Predictions of a model fitted to DFT for known or invented materials

## K3In3AgF15 in P-1, #2
ML-DFT (r2SCAN) results
frequency of the highest longitudinal optical (LO) mode at the Γ point: 585 1/cm